A fitted model's guesses for materials that may not exist (not first-principles results).

Formula, Symmetry, System, Theory, Result
monoclinic Hf2Ti6Nb3Ge2Rh3, "Cm, No. 8", (001) surface, an ML model of the study of adsorption in HSE06+D4 (starting from r2SCAN's structures), E_ads of OH (HSE06+D4) -2.5 eV
LaFe3(GaO3)4, R32, (01-11) surface, an ML model of the study of adsorption in HSE06 (starting from r2SCAN's structures), E_ads(H) from HSE06 -1.1 eV
Co2PtCu2, Pmma, (210) surface, ML-DFT (r2SCAN), r2SCAN-calculated adsorption energy E_ads for NH3 -1.0 eV
orthorhombic TiIn2Sn, "Pmma, No. 51", (012) surface, an ML model of the study of adsorption in HSE06+D4 (starting from r2SCAN's structures), E_ads of CO (HSE06+D4) -1.6 eV
GdMg5, Cmmm, (201) surface, ML-RPBE, N adsorption energy (RPBE) -1.4 eV
cubic HfWTc2, "Fm-3m, No. 225", (111) surface, an ML model of the study of adsorption in HSE06+D4 (starting from r2SCAN+rVV10's structures), E_ads of CO (HSE06+D4) -2.8 eV
orthorhombic Mo3Pt5, "Pmm2, No. 25", (001) surface, ML-DFT (r2SCAN), r²SCAN ΔE_ads(N) -0.3 eV
tetragonal Cu11Cd4Si5Te20, "I-42m, No. 121", (001) surface, "ML-BEEF-vdW, on RPBE's structures", N adsorption energy (BEEF-vdW) 1.4 eV
Li2Y3B4, P-3m1, (10-10) surface, ML-RPBE, H adsorption energy (RPBE) -0.8 eV
orthorhombic Sr3NiCu2, "Cmcm, No. 63", (100) surface, ML-RPBE, H adsorption energy (RPBE) -0.4 eV
orthorhombic LaSn, "Pnma, No. 62", (410) surface, ML-RPBE, N adsorption energy (RPBE) -1.1 eV
rhombohedral Cu5Pt2, "R-3m, No. 166", (0001) surface, ML-DFT (r2SCAN), r2SCAN-calculated adsorption energy E_ads for CO -1.2 eV
monoclinic Ca5O2, "C2/c, No. 15", (510) surface, ML-RPBE, H adsorption energy (RPBE) -0.8 eV
MgCu4Sn, F-43m, (110) surface, ML-RPBE, E_ads of OH (RPBE) -0.6 eV
monoclinic Ta17Zn5, "P2/m, No. 10", (001) surface, ML-RPBE, E_ads of OH (RPBE) -0.3 eV
hexagonal NdPtIn, "P-62m, No. 189", (10-11) surface, ML-DFT (r2SCAN), r²SCAN ΔE_ads(S) -2.6 eV